Learned estimates of DFT results for known or invented materials (not first-principles results).

Task: estimate the ML-r²SCAN result for Ce16AlGa7 (P42/nnm).
Answer: abs(P(EF)) 30.0 %

Q: What does ML-r²SCAN give for CsNd2Mo2C8 (#12)?
A: The R at λ = 633 nm is 34.1 %.

Q: What does ML-r2SCAN shifted to the HSE06 gap give for Li10Zr2CuBrN6 (Pnma)?
A: The ideal solar cell efficiency η (thickness L = 0.5 μm, direct absorption) is 4.0 %.

Task: estimate the ML-r²SCAN result for LaScGa2Ni3Ru (#146).
Answer: CIELAB lightness L* 79.3